Estimates, from a fitted model

# ML-estimated electron affinity E_A [eV]; ML-estimated Young's modulus [GPa]; ML-estimated volume per atom [Å³]; ML-estimated heat conductivity [W/(m K)]; ML-estimated compression modulus [GPa]
Ir₂Se₃: 4.65, 161, 18.23, 6.8, 133
Na₃Sm₀.₁₅Pr₀.₈₅Sb₂: 2.92, 49.7, 28.2, 1.1, 33.5
Zn₃SbN: 3.52, 87, 16.29, 3.3, 84
BaLi₃TaO₅: 0.47, 135, 11.78, 1.6, 91
Cr₃AgBr₃O₁₁: 5.21, 30.2, 16.67, 1.4, 24.6
Ba₄Zr₂Hg₃S₁₁: 3.64, 61, 26.3, 0.61, 48.7
H₅CN₂PbO₃: 2.50, 26.7, 10.49, 0.9, 20.7
ZnHgS₂: 4.32, 64, 22.2, 1.4, 65
Tl2S3: 3.64, 26.1, 25.8, 0.74, 23.9
K3PrAs2: 1.56, 31.0, 33.5, 1.1, 24.2
Zn0.99Sn1.01N2: 4.78, 178, 13.49, 33, 135
BaK2SnSe4: 3.00, 29.0, 31.6, 0.9, 20.2
Ti0.99V0.01S2: 5.79, 68, 19.15, 5.6, 45.0
RbK₂N: 1.50, 15.3, 32.8, 1.5, 16.0
BaH₅N₂SnCl₃: 2.32, 25.2, 16.89, 0.78, 18.2
BiCsS₄: 2.79, 27.8, 29.8, 0.67, 18.2
GdGaS₃: 3.95, 76, 21.6, 1.3, 68
CH₅N₂GeBr₃: 3.46, 14.9, 16.69, 1.2, 10.6
Zn₁.₇Sn₀.₃N₂: 3.86, 186, 11.67, 10, 152
BH6GeSnI3: 3.20, 14.8, 21.0, 1.0, 11.7
Zn0.15Si0.85O2: 2.81, 109, 13.45, 4.8, 88
CH5N2SeBr3: 3.54, 13.1, 16.28, 1.1, 11.0
AlH₅CBr₃N₂: 2.57, 14.4, 16.74, 1.2, 10.5
C₀.₉₂N₀.₀₈ (No. 227): 2.38, 444, 7.50, 170, 205
SiH₆CBr₃N: 2.39, 12.3, 16.31, 1.1, 9.5
AlBi2Te2IF4 (C2/c): 3.94, 40.4, 23.6, 0.9, 33.8
ReH12C6Te2Cl3: 3.50, 13.8, 13.59, 1.8, 10.7
OH₆NBaCl₃: 1.37, 25.9, 14.19, 0.8, 21.3
Lu₀.₄Ti₀.₆O₂: 2.86, 229, 11.29, 2.2, 182
BH5N2SnI3: 3.43, 16.1, 20.4, 1.1, 11.8
CsTmSnSe4: 2.95, 30.7, 32.1, 0.71, 21.0
CH₆SInI₃: 3.35, 11.9, 20.9, 1.0, 9.3